Estimates, from a fitted model

Columns: ML-estimated forbidden gap [eV]; ML-estimated thermal conductivity [W/(m K)]; ML-estimated average volume per atom [Å³]; ML-estimated polycrystalline shear modulus [GPa]
SiBSe = 2.08, 42.1, 17.5, 38.7
Ba$_{2}$Ca$_{2}$Bi$_{4}$O$_{10}$ = 2.99, 1.20, 17.4, 29.1
Ba$_{2}$ZrCu$_{2}$Se$_{5}$ = 1.13, 0.74, 25, 26.6
Cs2HgS2(H2O)2 = 2.95, 0.64, 19.9, 7.3
In$_{0.78}$Ga$_{0.22}$As = 0.54, 8.6, 27, 31.4
CsSm$_{2}$TlSe$_{4}$ = 1.88, 0.82, 31, 21.1
Re$_{0.99}$V$_{0.01}$STe = 0.94, 7.7, 21, 46.9
Na$_{2}$In$_{1.92}$Au$_{0.08}$SnSe$_{6}$ = 2.14, 0.94, 29, 9.4
Sr$_{2}$Ni$_{0.5}$Zn$_{0.5}$TeO$_{6}$ = 3.81, 2.04, 12.5, 50
monoclinic SrBiSe$_{2}$I (C2/m, no. 12) = 1.09, 0.55, 32, 15.7
NdHN$_{4}$O$_{12}$ = 4.76, 1.51, 12.4, 10.8
CdAg$_{4}$Se$_{3}$ = 0.70, 0.311, 22, 14.3
Sr$_{1.76}$Y$_{0.24}$FeSbH$_{6}$ = 1.43, 1.70, 13.5, 25.7
RbNbS1.2Se0.8O7 = 3.43, 1.42, 15.9, 21.4
TiGeFe2 = 0.37, 19.6, 12.2, 128
ScAg11I2O6 (P-1) = 1.41, 0.484, 17.6, 16.4
Lu$_{0.7}$Er$_{0.3}$VO$_{4}$ = 3.65, 6.3, 13.0, 54
TiSe4V2 = 0.30, 2.52, 18.6, 44.9
Gd$_{5}$As$_{2}$S$_{9}$Cl$_{3}$ = 2.53, 1.02, 23, 24.2
Cu$_{1.9}$Tl$_{0.1}$ZnSnS$_{4}$ = 1.47, 3.14, 20, 28.6
Ba3Co2CuO9 = 1.02, 1.78, 13.8, 36.3
Cd$_{4}$Ga$_{2}$Te$_{8}$Zn = 1.55, 1.50, 31, 16.5
rhombohedral AgTl$_{2}$F$_{3}$ (R-3, no. 148) = 3.26, 0.52, 19.2, 10.5
CdHg$_{3}$(OF$_{2}$)$_{2}$ = 3.00, 1.11, 14.8, 16.7
CePt$_{3}$S$_{4}$ = 0.71, 3.44, 19.0, 40.1
K4Be0.7Zn0.3P2 = 1.65, 1.39, 32, 8.8
ordered NaSe$_{0.5}$S$_{1.5}$ = 2.29, 1.00, 24, 10.1
FeZnAsO = 0.50, 4.66, 14.7, 39.3
CoAgS2 = 0.99, 3.50, 17.2, 30.4
Cd$_{0.1}$Zn$_{0.9}$S = 3.39, 6.6, 20, 30.4
orthorhombic MnNaS$_{4}$ (Pnma, no. 62) = 2.10, 1.84, 22, 14.5
RbTi$_{2}$F$_{7}$ = 5.89, 2.03, 13.9, 31.8